SrHfO3 [Pnma], Cu on Sr's site, in the growth that favours it most / ML-r2SCAN with HSE06 band edges (remark: further charges may be stable) / formation energy with Fermi level in mid gap: 1.27 eV
ZrS₃ [Cmcm, no. 63], hydrogen incorporated on the sulfur sublattice (HS), at the defect's most favorable μ limit / ML-r2SCAN+rVV10 with HSE06 band edges (remark: further charges may be stable) / formation energy with Fermi level in mid gap: 1.42 eV